Estimated by a model fitted to DFT

Ta3Al2C(100)/CaMoO4(112) was studied in ML-r2SCAN+rVV10 (remark: this method failed a lab check: work of separation), where its ideal work of separation (W_sep) equals 1.9 J/m^2.

Within ML-r2SCAN+rVV10, Nb5N6(0001)/AlTi4N3(0001) is found to have an ideal work of separation (W_sep) of 2.39 J/m^2.

Pr2O2S(01-11)/LaCuOS(102) was studied in ML-r2SCAN+rVV10, where its ideal work of separation (W_sep) equals 1.01 J/m^2.

YB6(111)/Ca2SnO4(010) was studied in ML-r2SCAN+rVV10 (remark: this method failed a lab check: work of separation), where its ideal work of separation (W_sep) equals 2.03 J/m^2.